Estimates, from a fitted model

# ML-estimated band gap energy [eV]; ML-estimated θ_D [K]; ML-estimated high-frequency dielectric constant; ML-estimated highest phonon frequency ω_max [wavenumbers]
Tl2Ge4I5Br5: 2.55, 119, 6.3, 200
Tl2Ge0.98Si0.02TeO2: 1.42, 145, 7.4, 750
Bi3 K1 O9 Sr4 (P2/c): 3.04, 258, 4.18, 610
Ag3Nb3(AlO6)2: 3.14, 409, 4.65, 880
InSb$_{0.25}$As$_{0.75}$: 0.20, 233, 12.9, 220
CsGdTe2: 2.34, 158, 6.2, 140
In6 N8 O49: 3.94, 221, 2.43, 1700
Cs2 In2 S6 Si1: 3.36, 181, 4.25, 560
Ni$_{1.87}$Mg$_{0.13}$GeO$_{4}$: 3.80, 578, 3.94, 770
Fe1 Li1 Se2: 0.64, 218, 7.8, 330
Ca3 Nb2 Ni1 O9 (P$\bar{3}$m1): 3.20, 537, 4.50, 820
K$_{2.9}$Na$_{0.1}$ErV$_{2}$O$_{8}$: 3.61, 345, 3.19, 940
Ag2 Ge1 Mn1 S4: 2.35, 229, 6.0, 390
Ag8 Se6 Si1 (Pmn2$_{1}$): 1.09, 151, 8.1, 390
S3 Sc1 Y1: 2.16, 349, 6.8, 360
CeSO: 2.15, 353, 5.8, 500
Au1 Bi1 P2 S6: 1.56, 203, 8.5, 550
CsSn$_{0.9}$Ge$_{0.1}$Br$_{3}$ (Pm$\bar{3}$m): 1.84, 140, 6.0, 110
Al$_{2}$Zn$_{0.5}$Cd$_{0.5}$S$_{4}$: 3.74, 360, 5.1, 470
F6 Ge1 K2 Sn1: 4.27, 209, 2.50, 550
La1 Li1 S4 Sn1: 2.53, 257, 5.8, 400
H$_{3}$B$_{6}$Cl$_{0.9}$I$_{0.1}$O$_{10}$: 6.93, 508, 2.44, 2800
Li1 S2 Tl1: 2.16, 217, 5.5, 410
CdZnSi2P3.99Sb0.01: 2.19, 406, 9.3, 490
CaF1.96Cl0.04: 10.99, 501, 2.08, 350
Au1 Cl4 Cs1 (C2/c): 2.44, 110, 3.23, 380
Cd1 Cs10 Ge3 O14 Pb2: 3.35, 178, 3.24, 760
Co6 H12 O24 Si6: 4.22, 535, 2.75, 2600
SrBe$_{0.95}$Cr$_{0.05}$F$_{4}$: 6.90, 386, 1.89, 780
Na$_{3}$Sr$_{3}$GaP$_{3.95}$As$_{0.05}$: 1.62, 307, 6.8, 320
Na1 Se4 Sm1 Zn2: 2.24, 227, 6.3, 230
As1 Ge1 Na1: 0.89, 282, 10.1, 270